Within ML-DFT (r2SCAN), amorphous Nb75Pb25 oxide (remark: a learned potential made the glass) is found to have a static relative permittivity ε$_r$ of 24.1.
a-(In$_2$O$_3$)$_{0.374}$(Ga$_2$O$_3$)$_{0.365}$(SnO$_2$)$_{0.261}$ was studied in ML-DFT (r2SCAN) (remark: a learned potential made the glass), where its static relative permittivity ε$_r$ equals 14.2.
amorphous Ta84B16 oxide was studied in ML-DFT (r2SCAN) (remark: a learned potential made the glass), where its static relative permittivity ε$_r$ equals 16.6.
Within ML-DFT (r2SCAN), a-(Nb$_2$O$_5$)$_{0.574}$(La$_2$O$_3$)$_{0.139}$(P$_2$O$_5$)$_{0.139}$(SiO$_2$)$_{0.148}$ (remark: a learned potential made the glass) is found to have a static relative permittivity ε$_r$ of 17.1.
a-Ge$_{23}$Sb$_{41}$S$_{36}$ (at.%) was studied in ML-DFT (r2SCAN) (remark: a learned potential made the glass), where its static relative permittivity ε$_r$ equals 25.1.
Within ML-DFT (r2SCAN), a-(SiO$_2$)$_{0.51}$(HfO$_2$)$_{0.49}$ (remark: a learned potential made the glass) is found to have a static relative permittivity ε$_r$ of 8.9.
Within ML-DFT (r2SCAN), a-(SiO$_2$)$_{0.75}$(Na$_2$O)$_{0.175}$(B$_2$O$_3$)$_{0.075}$ (remark: a learned potential made the glass) is found to have a static relative permittivity ε$_r$ of 5.06.
a-(WO$_3$)$_{0.56}$(HfO$_2$)$_{0.44}$ was studied in ML-DFT (r2SCAN) (remark: a learned potential made the glass), where its static relative permittivity ε$_r$ equals 11.9.
Within ML-DFT (r2SCAN), a-(HfO$_2$)$_{0.54}$(Y$_2$O$_3$)$_{0.255}$(Ta$_2$O$_5$)$_{0.204}$ (remark: a learned potential made the glass) is found to have a static relative permittivity ε$_r$ of 19.5.
a-(Al$_2$O$_3$)$_{0.639}$(SiO$_2$)$_{0.262}$(CaO)$_{0.098}$ was studied in ML-DFT (r2SCAN) (remark: a learned potential made the glass), where its static relative permittivity ε$_r$ equals 8.0.
a-(TeO$_2$)$_{0.71}$(Bi$_2$O$_3$)$_{0.142}$(Ta$_2$O$_5$)$_{0.09}$(La$_2$O$_3$)$_{0.058}$ was studied in ML-DFT (r2SCAN) (remark: a learned potential made the glass), where its static relative permittivity ε$_r$ equals 22.5.
Within ML-DFT (r2SCAN), a-Ge$_{17}$As$_{42}$Te$_{27}$S$_{14}$ (at.%) (remark: a learned potential made the glass) is found to have a static relative permittivity ε$_r$ of 16.8.
a-Ge$_{28}$Si$_{16}$Te$_2$S$_{54}$ (at.%) was studied in ML-DFT (r2SCAN) (remark: a learned potential made the glass), where its static relative permittivity ε$_r$ equals 9.9.
Within ML-DFT (r2SCAN), a-(In$_2$O$_3$)$_{0.439}$(SnO$_2$)$_{0.374}$(SiO$_2$)$_{0.187}$ (remark: a learned potential made the glass) is found to have a static relative permittivity ε$_r$ of 14.2.
Within ML-DFT (r2SCAN), a-Hf$_{0.37}$Zr$_{0.27}$Si$_{0.21}$Nb$_{0.15}$O$_{1.038}$N$_{0.692}$ (remark: a learned potential made the glass) is found to have a static relative permittivity ε$_r$ of 21.5.
Within ML-DFT (r2SCAN), a-(SnO$_2$)$_{0.835}$(HfO$_2$)$_{0.082}$(In$_2$O$_3$)$_{0.031}$(TiO$_2$)$_{0.052}$ (remark: a learned potential made the glass) is found to have a static relative permittivity ε$_r$ of 15.4.
Within ML-DFT (r2SCAN), a-In$_{49}$Si$_{15}$As$_{21}$Se$_{15}$ (at.%) (remark: a learned potential made the glass) is found to have a static relative permittivity ε$_r$ of 22.9.
Within ML-DFT (r2SCAN), a-(WO$_3$)$_{0.66}$(ZnO)$_{0.34}$ (remark: a learned potential made the glass) is found to have a static relative permittivity ε$_r$ of 10.6.
amorphous Hf$_{0.35}$Al$_{0.34}$Ta$_{0.31}$O$_{1.98}$ was studied in ML-DFT (r2SCAN) (remark: a learned potential made the glass), where its static relative permittivity ε$_r$ equals 15.2.
a-Fe$_{39}$N$_{45}$H$_{16}$ (at.%, density 2.405 g/cm³) was studied in ML-DFT (r2SCAN) (remark: a learned potential made the glass), where its static relative permittivity ε$_r$ equals 14.4.
Within ML-DFT (r2SCAN), a-(TiO$_2$)$_{0.535}$(ZrO$_2$)$_{0.396}$(Al$_2$O$_3$)$_{0.07}$ (remark: a learned potential made the glass) is found to have a static relative permittivity ε$_r$ of 24.0.
Within ML-DFT (r2SCAN), amorphous C90Si10 oxide (remark: a learned potential made the glass) is found to have a static relative permittivity ε$_r$ of 4.50.
a-Ti$_{0.57}$Si$_{0.43}$O$_{1.063}$N$_{0.624}$ was studied in ML-DFT (r2SCAN) (remark: a learned potential made the glass), where its static relative permittivity ε$_r$ equals 16.9.
Within ML-DFT (r2SCAN), a-(Al$_2$O$_3$)$_{0.509}$(Y$_2$O$_3$)$_{0.309}$(HfO$_2$)$_{0.182}$ (remark: a learned potential made the glass) is found to have a static relative permittivity ε$_r$ of 13.1.